C3 La2 Rh5 (P4/mbm) / ML-r²SCAN / plasma frequency 2.91 eV
amorphous SiO2/HfO2 gate stack with 10.9×10¹⁴ cations/cm² in its 50% Dy–50% Sn oxide dipole layer / ML-r²SCAN (remark: a learned potential made the glass; this method failed a lab check; the HfO2 is largely crystalline) / threshold shift -0.201 V
indium(III) antimonide (InSb) (F-43m), antimony self-interstitial (Sb(i)) / ML-HSE (remark: further charges may be stable) / transition level above valence band (0/-1) 0.51 eV
C1 La1 Th1 (R3m), (10-14) surface / an ML model of the study of adsorption in HSE06 (starting from r2SCAN's structures) / adsorption energy of N by HSE06 -2.51 eV
LaCr4CdInAsSe9 (P-4m2), As vacancy / ML-DD-RSH-CAM (remark: further charges may be stable) / transition level above valence band (+1/0) 0.47 eV
Sr2Y6As4Ir3Pt7 (Cmcm) / ML-r²SCAN / plasma frequency 2.50 eV
non-crystalline Sn26.5B4P3O66.5 / ML-r²SCAN (remark: a learned potential made the glass) / static dielectric constant 12.7
Zn0.4375Mg0.5625Se/Al0.5Ga0.5As on Ge(001) / ML-HSE06 + SOC (remark: this method failed a lab check) / hole barrier from the first layer into the second -1.20 eV
Bi1 Sn2 Te3 (Immm) / ML-r²SCAN (remark: without LO-TO splitting) / top optical phonon 121 cm-1
non-crystalline Zr27.4Sr5.3La2.8O64.4 / ML-r2SCAN+rVV10 (remark: a learned potential made the glass) / density 5.34 g/cm³
In0.125Al0.125Ga0.75N–Al0.25Ga0.75N heterointerface on In0.0625Al0.6875Ga0.25N(0001) / ML-HSE06 + SOC (remark: this method failed a lab check) / hole barrier from the first layer into the second 0.30 eV
trigonal GeO2(10-11) grown on ferroelectric orthorhombic ZrO2(110) / ML-r2SCAN+rVV10 with HSE06 band edges / valence offset (film less substrate) -1.00 eV
Ti4Mg3Cu2 (P2/m), Mg and Ti on each other's sites, charge: 0 / ML-r²SCAN / energy to exchange two nearby atoms 0.49 eV
Cs1 Fe1 Se2 (Immm) / ML-r2SCAN and r2SCAN+rVV10 / static permittivity 8.3
amorphous La84P16 oxide / ML-r2SCAN+rVV10 (remark: a learned potential made the glass) / Young's modulus 74 GPa
Bi2 Pu3 S1 (Immm) / ML-GGA-PBEsol / phonon-limited resistivity at 300 K 91 μΩ cm
solid solution of potassium in nickel at a temperature of 550 K / ML-r²SCAN / free energy of segregation to grain boundaries -2.01 eV
B1 Ca1 Co2 P1 (I4mm) / ML-r²SCAN / energy of formation -0.63 eV/atom
GeAs2Se5 (P1), at 300 K / ML-r2SCAN+rVV10 / isotopically pure lattice thermal conductivity 0.87 W/(m K)
O12 Sn1 V4 (P-1), (10-2) surface / ML-r2SCAN+rVV10 / ionization energy 8.54 eV
Fe4 Mg1 Ti2 (I4/mmm), iron vacancy hopping, path: the easiest / ML-r2SCAN on a learned potential's paths / migration barrier 0.80 eV
Pd(111) on brookite-structured TiO2(001) / ML-r2SCAN+rVV10 with HSE06 band edges / electron barrier 1.07 eV
non-crystalline GaGeSe (atomic ratio Ga:Ge:Se = 12:2:86) / ML-r2SCAN+D3 (remark: a learned potential made the glass) / estimated gap without tail states 1.38 eV
Cu (Fm-3m), dilute Sb solute / ML-r²SCAN / heat of solution from its element 0.85 eV
Eu1 In1 O3 (Pnma), chlorine at the oxygen position (ClO) / ML-r2SCAN with HSE06 band edges (remark: further charges may be stable) / transition level above valence band (+1/0) 2.81 eV
amorphous 80.6SiO2-17.3MgO-2La2O3 (mol%) / ML-HSE (remark: a learned potential made the glass) / estimated gap with tail states 5.67 eV
amorphous Ga79B11S10 oxide / ML-r2SCAN+rVV10 (remark: a learned potential made the glass) / density 4.54 g/cm³
Ga1 O6 Sc3 (Cmc21) / ML-r²SCAN / static permittivity 17.8
β-Al1.25In0.25Ga0.5O3–β-Al1.25In0.5Ga0.25O3 heterointerface on β-Al0.25Ga1.75O3(010) / an ML model of a dielectric-dependent hybrid + SOC (remark: this method failed a lab check) / hole barrier from the first layer into the second -0.01 eV
HgRhSiO4(OH) (Pnma), O migration by the vacancy mechanism, charge: -2, path: the easiest / ML-HSE06 on a learned potential's paths / migration barrier 1.19 eV
Gd1 Ni10 Np12 O3 S30 (P4/mmm) / ML-r2SCAN+U / shear modulus 42.6 GPa
Mg1 Mn3 Ni2 O8 (P3) / ML-r2SCAN+U / hole mass 3.8 m_e